According to ML-DD-RSH-CAM, Al_Ge in ordered BeGeAs₁.₅P₀.₅ (C2, No. 5) (remark: further charges may be stable) has a (+/0) thermodynamic transition level above the valence band edge of 0.01 eV.
At the ML-DFT-HSE06 level, Cᵢ in C₂₂H₂₄N₂O₈ (P1̄, No. 2) (remark: further charges may be stable) shows a (+/0) thermodynamic transition level above the valence band edge of 1.35 eV.
According to ML-r2SCAN with HSE06 band edges, Alᵢ in Al₅NbTi₂O₁₄ (P1̄, No. 2) (remark: further charges may be stable) has a (+/0) thermodynamic transition level above the valence band edge of 3.81 eV.
At the ML-DD-RSH-CAM level, Sb on Si's site in ZnSiAsP (Cc) (remark: further charges may be stable) shows a (+/0) thermodynamic transition level above the valence band edge of 1.53 eV.
At the ML-r2SCAN with HSE06 band edges level, V_O in CrScO₃ (R3c, No. 161) (remark: further charges may be stable) shows a (+/0) thermodynamic transition level above the valence band edge of 2.58 eV.
According to ML-r2SCAN with HSE06 band edges, N_O in Y₂Ba₂O₅ (C2/m, No. 12) (remark: further charges may be stable) has a (+/0) thermodynamic transition level above the valence band edge of 1.15 eV.
At the ML-DFT-HSE06 level, La_Ba in Ta₂BaO₆ (P4/mmm, No. 123) (remark: further charges may be stable) shows a (+/0) thermodynamic transition level above the valence band edge of 3.73 eV.
According to ML-DD-RSH-CAM, Sc on Mg's site in SrMg2Sb2 (P-3m1) (remark: further charges may be stable) has a (+/0) thermodynamic transition level above the valence band edge of 1.24 eV.
At the ML-DFT-HSE06 level, V_Sr in Sr₃LiSbO₆ (R3̄c, No. 167) (remark: further charges may be stable) shows a (+/0) thermodynamic transition level above the valence band edge of 0.61 eV.
According to ML-DD-RSH-CAM, Pb_Zn in Zn₃Sc₂SiO₈ (P2₁/c, No. 14) (remark: further charges may be stable) has a (+/0) thermodynamic transition level above the valence band edge of 2.85 eV.
According to ML-r2SCAN+rVV10 with HSE06 band edges, Cl_O in C₇H₇LiO₄ (P2₁/c, No. 14) (remark: further charges may be stable) has a (+/0) thermodynamic transition level above the valence band edge of 2.41 eV.
At the ML-DD-RSH-CAM level, V_P in ordered CdSiAs₀.₅P₁.₅ (P4/mmm, No. 123) (remark: further charges may be stable) shows a (+/0) thermodynamic transition level above the valence band edge of 0.65 eV.